Estimates, from a fitted model

Columns: ML-estimated fundamental band gap [eV]; ML-estimated formation enthalpy [eV/atom]
BBaCrO4 [C2/m]: 2.93 -2.85
Cu2NaO4Ta [Ama2]: 2.72 -1.92
Be2CuGaS4: 3.34 -0.97
Ca5OSe4: 3.88 -2.42
CeNaO4Zr: 3.39 -3.44
PdSe0.9O0.1S: 0.84 -0.27
Sr10Si16(B2O17)3: 7.42 -3.24
Tl0.8In0.87Sn0.13Se2: 1.76 -0.55
Zr0.5Ti0.5N1.33: 1.18 -1.68
F7NaTi2: 5.14 -3.54
AgIn0.69Ga0.31S2: 2.11 -0.56
Ag5P(Se2Cl)2: 2.25 -0.33
Cs0.747K0.083Ni1.72Se2: 0.70 -0.65
Tm6TaAg3S13: 1.94 -1.69
AgSSr: 2.20 -1.34
Tb0.06Dy0.94SO4F: 7.14 -2.79
Ag4CuNiSe4: 0.60 -0.17
Bi0.11Te3Sb1.89 [R-3m]: 0.22 -0.13
Ni5O30Ta11: 3.50 -2.70
IrSi0.98Ge0.02Se: 1.19 -0.59
Cu2O3Zn: 1.35 -1.07
KO12S2Ta3: 4.01 -2.39
Ba0.97La0.03B4O7 [C2/c]: 6.42 -2.89
Ag3CrSe3: 0.79 -0.32